Approximate values from a learned model for possibly hypothetical materials (not simulated directly):

Calculations on In0.25Al0.75P/In0.4375Ga0.5625As on In0.5625Ga0.4375P(001) with ML-HSE06 + spin-orbit coupling (remark: this method failed a lab check) yield a valence band offset ΔE$_v$ (positive if lower in In$_{0.4375}$Ga$_{0.5625}$As) of -0.9 eV.
Calculations on In$_4$SnGeN$_2$ (P-6m2, No. 187) with ML-r²SCAN yield a plasma energy ħω_p of 5.5 eV.
Calculations on the (001) surface of In2AlO4 (P-1) with ML-r²SCAN yield a valence band maximum below the vacuum level of 5.2 eV.
Calculations on a (0001) slab of V$_2$Fe$_4$GeSi (R-3m, No. 166) with ML-r²SCAN yield a specific surface energy of 2.3 J/m2.
With ML-RPBE, we obtain for a (114) slab of Mn$_5$Pd$_2$Ni (I4/mmm, No. 139) a DFT (RPBE) adsorption energy for H* of -0.5 eV.
Calculations on Mg and Sn on each other's sites in Mg3Co3Sn6As7 (P4/nmm) (charge: 0) with ML-r2SCAN+rVV10 yield a defect formation energy E$_{form}$ of a closely spaced antisite pair of 0.6 eV.
Calculations on F and O on each other's sites in barium monofluorophosphate (BaPO$_3$F) (P2$_1$/c, No. 14) (charge: 0) with ML-r2SCAN+rVV10 yield a defect formation energy E$_{form}$ of a closely spaced antisite pair of 1.6 eV.
With ML-HSE, we obtain for a (11-20) slab of KLiMgTe$_2$ (P3m1, No. 156) (from the bulk band edges) a valence band maximum below the vacuum level of 5.2 eV.
With ML-r²SCAN, we obtain for a neutral O-site vacancy (V$_{\mathrm{O}}$) in gallium antimonate (GaSbO$_4$) (I4$_1$/a, No. 88) (O-rich limit) a defect formation enthalpy ΔH$_f$ of 3.0 eV.
With ML-r²SCAN, we obtain for calcium in copper at 800 K a ΔG$_{seg}$ (bulk → GB) of -1.3 eV.
Calculations on amorphous Se-Te-Bi (39 at.% Te and 5 at.% Bi, balance Se) with ML-r2SCAN+rVV10 (remark: a learned potential made the glass) yield a density (d) of 5.2 g/cm³.
Calculations on CdZnGe$_2$P$_4$ (R3, No. 146) with ML-r²SCAN yield a modulus of rigidity (G) of 45 GPa.
Calculations on 1L MoSi$_2$N$_4$ contacted by Td-WTe$_2$ with ML-r2SCAN+rVV10 yield a W$_{ad}$ (unrelaxed) of 0.3 J/m2.
Calculations on Sr$_4$Tc$_6$O$_{19}$ (I23, No. 197) with ML-r2SCAN, quasi-harmonic to first order yield a mean linear thermal expansion coefficient at room temperature from r2SCAN of 6 ppm/°C.
With ML-r2SCAN+rVV10, we obtain for the Ag(001)/TaB(101) interface (remark: this method failed a lab check) an interfacial cleavage energy of 2.5 J/m2.
With ML-r²SCAN, we obtain for the interface between VPd$_2$ and diamond(111) an areal energy density of the interface of 3.4 J/m2.
Calculations on CoRu$_2$ (I-42d, No. 122) with ML-GGA-PBEsol yield a ρ(300 K) of 30 μΩ cm.
With ML-r²SCAN, we obtain for amorphous Se66Al34 oxynitride with 32% N (remark: a learned potential made the glass) an energy of formation (E$_{form}$) of -1.6 eV atom⁻¹.
With ML-r²SCAN, we obtain for Fe$_3$ZnC (Cmcm, No. 63) an α$_V$/3 at room temperature of 11 ppm/°C.
Calculations on Ag on Zn's site in ZnGa3ON3 (P1) with ML-r2SCAN with HSE06 band edges (remark: further charges may be stable) yield a (+/0) thermodynamic transition level above the valence band edge of 0.5 eV.
Calculations on a cubic BaTe(100)/cubic Gd$_2$O$_3$(110) junction with ML-r2SCAN+rVV10 (remark: this method failed a lab check) yield a work of separation (WoS) of 0.7 J/m2.
Calculations on YGaWO$_6$ (P4$_2$nm, No. 102) with ML-r²SCAN yield a hole mass of 2.3 m₀.
Calculations on the SiGe (3.125% Ge)/Al$_{0.4375}$Ga$_{0.5625}$As$_{0.75}$Sb$_{0.25}$ heterojunction on a (001) Si$_{0.25}$Ge$_{0.75}$ substrate with ML-HSE06 + spin-orbit coupling (remark: this method failed a lab check) yield a conduction band offset ΔE$_c$ (positive if lower in Si$_{0.96875}$Ge$_{0.03125}$) of 0.8 eV.
With ML-r2SCAN with HSE06 band edges, we obtain for the interface between Fe and β-Ga$_2$O$_3$(100) (remark: this method failed a lab check) a barrier height Φ$_{Bn}$ of 0.3 eV.